Estimated by a model fitted to DFT

Compound, Functional, Remark, Interfacial work of separation [J/m^2]
VNi3(101)/CoSi(110) stack, ML-predicted r2SCAN+rVV10, -, 4.72
NiB(010)/YbSi2(10-11) stack, ML-predicted r2SCAN+rVV10, -, 2.1
P63/mmc Sr(0001) on Pm-3m HoHg(100), ML-predicted r2SCAN+rVV10, -, 1.71
Nb2Se3(10-1)/Ca4Bi2O(001) stack, ML-predicted r2SCAN+rVV10, this method failed a lab check: work of separation, 0.61
FeNi(100)/MoSi2(001) stack, ML-predicted r2SCAN+rVV10, -, 3.93
Co2MnSi(211)/ZrSi(010) stack, ML-predicted r2SCAN+rVV10, -, 3.37
P4/mmm FeNi(100) on I4/mcm Ir3Si(001), ML-predicted r2SCAN+rVV10, -, 4.58
R-3c LaCuO3(01-12) on Fm-3m Pt(100), ML-predicted r2SCAN+rVV10, -, 3.07